{"compound": "Mg3TeSe2", "space_group": "#15", "system": "(100) facet, from the bulk band edges", "method": "ML-r2SCAN+rVV10", "valence band maximum below the vacuum level [eV]": 5.2}
{"compound": "SrTm2S4", "space_group": "#2", "system": "(-112) facet, from the bulk band edges", "method": "ML-hybrid DFT (HSE06)", "remark": "4f levels left out", "valence band maximum below the vacuum level [eV]": 5.8}
{"compound": "FrSbF4", "space_group": "#55", "system": "(110) facet, from the bulk band edges", "method": "ML-DFT (r2SCAN)", "valence band maximum below the vacuum level [eV]": 6.4}
{"compound": "SrInPO", "space_group": "P63mc", "system": "(20-21) surface, from the bulk band edges", "method": "ML-hybrid DFT (HSE06)", "valence band maximum below the vacuum level [eV]": 4.6}